Rough figures, taken from calculations and perturbed at random.

For reference, the approximate r2SCAN solute-vacancy binding energy (positive = attractive) for Ir-vacancy-assisted migration of Ir-site Ge in fcc Ir is 0.37 eV.
In approximate r2SCAN, the solute-vacancy binding energy (positive = attractive) associated with Al-vacancy-assisted migration of Al-site Nb in fcc Al is 0.14 eV.
The table lists the approximate r2SCAN solute-vacancy binding energy (positive = attractive) for Pt-vacancy-assisted migration of Pt-site Nb in fcc Pt (remark: The lowest form has the vacancy as far from the guest as the definition allows, so they may repel, and be kept together only by the definition) as about 0.01 eV.
The approximate r2SCAN solute-vacancy binding energy (positive = attractive) for Ag-vacancy-assisted migration of Ag-site Ru in fcc Ag is about -0.04 eV.
For Al migration by the vacancy mechanism in W (Im-3m, bcc, on W's site, paired with a vacancy of W), the solute-vacancy binding energy (positive = attractive) expected from approximate r2SCAN is about 0.23 eV.
Turning to Pt-vacancy-assisted migration of Pt-site Cr in fcc Pt (remark: In r2SCAN the guest polarises the host, so that the supercell has 14 Bohr magnetons at the lowest form, and 8 at the saddle), the approximate r2SCAN solute-vacancy binding energy (positive = attractive) amounts to 0.1 eV.
The entry for Ni migration by the vacancy mechanism in Au (Fm-3m, fcc, on Au's site, paired with a vacancy of Au) (remark: 2 of the search's elastic bands or relaxations gave no result, which could hide a lower path) records the approximate r2SCAN solute-vacancy binding energy (positive = attractive) as -0.1 eV.
